Estimates from a network trained on simulations for known or invented materials (not first-principles results):

Crystal  Method  Remark  Electron barrier height [eV]
Al(100) [Fm-3m]/YNbO4(22-1) [C2/c] stack  ML-r2SCAN+rVV10 with HSE06 band edges  this method failed a lab check  0.66